Properties predicted by machine learning for materials that may not exist (not calculations):

ML-r2SCAN with HSE06 band edges gives a native germanium interstitial (Ge_i) in Hg3Ge3B12Sb8 (I-42d) (defect formation energy minimized over growth conditions) (remark: further charges may be stable) a defect formation energy with EF halfway between the VBM and CBM of 3.47 eV. an ML model of a dielectric-dependent hybrid + spin-orbit coupling gives YLuO3/LaAl0.5Lu0.5O3 on SrSnO3(001) (remark: this method failed a lab check) a VBM of YLuO3 relative to LaAl0.5Lu0.5O3 of 0.20 eV. ML-r2SCAN+rVV10 gives a-Ge7In10Se57Te26 (remark: a learned potential made the glass) a density of 5.03 g/cm^3. ML-PBEsol predicts that Co8P (I4/mmm) has a room-temperature resistivity of 13.2 micro-ohm cm. ML-r2SCAN with HSE06 band edges gives the interface between V3Si and 3C-SiC (110) (remark: this method failed a lab check) an electron Schottky barrier of 0.34 eV. ML-r2SCAN predicts that K12Cd3B12As5P3 (P1) has an electronic contribution to the dielectric constant from r2SCAN of 4.94. ML-r2SCAN predicts that Li3Ca2AuO6 (C2/m) has an effective mass of electrons of 2.02 m₀. ML-r2SCAN gives amorphous Si48P31Ni17Mg4 oxide (remark: a learned potential made the glass) a static dielectric constant of 4.88. ML-r2SCAN+U gives CaSbV2O7 (P21) a formation enthalpy of -2.43 eV per atom. ML-r2SCAN gives Zr in Co at 750 K a segregation free energy at grain boundaries (ΔF_seg) of -0.98 eV. ML-r2SCAN with HSE06 band edges gives sulfur on the silver site (SAg) in KAgGeS3 (Pc) (defect formation energy minimized over growth conditions) (remark: further charges may be stable) a defect formation energy with EF halfway between the VBM and CBM of 1.01 eV. ML-r2SCAN+rVV10 with HSE06 band edges predicts that a δ-NbN (100) contact on AgInTe2 (110), fit 2 (remark: this method failed a lab check) has an electron Schottky barrier of 0.26 eV.